{"compound": "film of crystalline Ru₃Ti on a-Al₂O₃, interfacial oxygen 2 nm⁻²", "method": "ML-DFT (r2SCAN)", "remark": "a learned potential made the glass", "unrelaxed Wad [J/m2]": 2.53}